Estimates, from a fitted model

Columns: ML-estimated bandgap [eV]; ML-estimated Debye temperature θ_D [kelvins]; ML-estimated hardness [GPa]
CaEu2O10Ti3 (space group Pnnm): 2.68 530 10.1
InCuTe1.82S0.18: 0.93 200 1.98
BiSe5InHg2: 1.39 150 1.15
Na1.9Rb0.1ZnGe2Se6: 2.34 190 1.89
LaCrN0.16O2.84: 2.50 510 12.2
K0.3Rb0.7O2: 1.85 190 1.32
I2O7: 3.11 270 2.98
Al0.95In0.05Ga3As4: 1.70 340 6.4
Ba2ZrSnO6: 4.53 520 9.6
Cu3S3Y: 1.67 310 2.73
Al3Fe3O14ReSn3: 1.82 470 8.7
AsDyNaO6Sm: 4.73 430 6.1
BFeO2: 3.11 540 7.6
Sr2MnCuNiN4: 0.59 350 6.0
SbOBr0.3I0.7 (space group Pnma): 2.24 160 1.33
CeFeS3: 0.71 300 2.83
BFeSe: 0.79 390 8.4
BiBr0.21Cl0.79S (space group Pnma): 1.86 160 0.86
As2BiO8Yb: 3.45 360 5.8
BaBr4GeO12: 4.95 250 2.72
H6C3I2.7N2Cl0.3: 2.79 170 1.10
CdN0.08Br1.92: 4.01 140 0.50
ClMnN: 3.27 270 2.47
CsTe2Y: 2.46 170 1.33
Na0.94Ag0.06Br: 5.70 210 0.199
W0.2Te0.8S2: 1.35 180 1.13
In2FeS3.42Se0.58: 1.28 250 2.72
Mn0.9Zn0.1Ga2Se4: 2.53 240 2.52
K2PbBr6: 2.24 120 0.55
AgAs6In3K2: 0.90 190 2.67
Al2Ge6O18Zn3: 5.53 500 8.7
Ca0.3Sr1.7LaNbO6: 4.00 410 6.5